1. Cs1 F2 La1 O3 Se1 (P21/c): ML-HSE06 ε_inf 2.7